ML estimates for real and hypothetical materials.

Within ML-r2SCAN meta-GGA, amorphous SiO2/HfO2 with an oxide layer of 50% Ca and 50% Pr (remark: a learned potential made the glass; this method failed a lab check; the HfO2 is largely crystalline) is found to have a ΔVt of -0.777 V.
amorphous Zr$_{12}$Ta$_{10.7}$Hf$_6$Ti$_{2.8}$O$_{68.5}$ was studied in ML-r2SCAN meta-GGA (remark: a learned potential made the glass), where its dielectric constant κ (static) equals 21.0.
Within ML-r2SCAN with HSE06 band edges, Pd$_2$Si in contact with diamond(110) (remark: this method failed a lab check) is found to have an n-type Schottky barrier height of 4.23 eV.
Within ML-r2SCAN+U, V$_2$Fe$_2$Ni$_3$BO$_{12}$ in P1 is found to have a bulk modulus B$_0$ of 181 GPa.